Machine-learning estimates, not calculations

{"compound": "3C-SiC", "system": "V_Si-mediated Bi_Si diffusion, q=+1", "method": "surrogate DFT (r2SCAN)", "migration barrier [eV]": 6.44}